Approximate values from a learned model for possibly hypothetical materials:

NiLu2O4 (Pnma), (001) surface | ML-r2SCAN | ionization potential (IP): 5.3 eV
Ba<sub>4</sub>Mn<sub>3</sub>AmO<sub>12</sub> (10-11) (R-3m) | ML-r2SCAN+U+rVV10 | ionization potential (IP): 3.4 eV
RbBaTaO<sub>4</sub> (110) (P4/nmm) | ML-r2SCAN+rVV10 | ionization potential (IP): 5.3 eV
CaSrLaBiO6 (P-1), (1-12) surface | ML-r2SCAN+rVV10 | ionization potential (IP): 5.4 eV
TlBi<sub>7</sub>Ga<sub>16</sub>O<sub>36</sub> (110) (Pm) | ML-r2SCAN | ionization potential (IP): 6.3 eV
Ba<sub>2</sub>La<sub>2</sub>O<sub>5</sub> (100) (Cmce) | ML-r2SCAN | ionization potential (IP): 3.1 eV
ThW<sub>6</sub>S<sub>8</sub> (0001) (R-3) | ML-r2SCAN | ionization potential (IP): 4.2 eV
CaCd(CO<sub>3</sub>)<sub>2</sub> (10-14) (R-3) | ML-r2SCAN | ionization potential (IP): 6.4 eV
AgZnPS<sub>4</sub> (101) (I-4) | ML-r2SCAN+rVV10 | ionization potential (IP): 6.1 eV
BaAl<sub>4</sub>O<sub>7</sub> (11-1) (C2/c) | ML-r2SCAN | ionization potential (IP): 5.8 eV
BaMn<sub>2</sub>Bi<sub>2</sub> (001) (I4/mmm) | ML-r2SCAN+rVV10 | ionization potential (IP): 1.8 eV
CrV<sub>2</sub>O<sub>6</sub> (01-1) (P-1) | ML-r2SCAN+U+rVV10 | ionization potential (IP): 6.5 eV
CsSrP (100) (Pnma) | ML-r2SCAN | ionization potential (IP): 1.9 eV
Na<sub>2</sub>LiBO<sub>3</sub> (001) (C2) | ML-r2SCAN | ionization potential (IP): 3.7 eV
Na<sub>3</sub>TaS<sub>4</sub> (001) (I-42m) | ML-r2SCAN+rVV10 | ionization potential (IP): 5.9 eV
Ta3IrRu2O14 (Cc), (023) surface | ML-r2SCAN | ionization potential (IP): 6.2 eV
RbFe(CO<sub>3</sub>)<sub>2</sub> (0001) (R-3) | ML-r2SCAN+U+rVV10 | ionization potential (IP): 4.2 eV
ZnGa<sub>2</sub>HfN<sub>4</sub> (114) (I-42m) | ML-r2SCAN | ionization potential (IP): 4.8 eV
Si3As3Cl3 (C2/c), (100) surface | ML-r2SCAN+D4 | ionization potential (IP): 6.2 eV
Ba3Sr3Sb2N2 (P1), (101) surface | ML-r2SCAN+rVV10 | ionization potential (IP): 2.4 eV
LuInO3 (Pnma), (100) surface | ML-r2SCAN+U | ionization potential (IP): 6.1 eV
BiOBr (001) (P4/nmm) | ML-LDA | ionization potential (IP): 7.4 eV
Sr(SH)Br (001) (Pnma) | ML-r2SCAN+rVV10 | ionization potential (IP): 6.4 eV
Na8SnO6 (P63cm), (21-30) surface | ML-r2SCAN+D4 | ionization potential (IP): 3.3 eV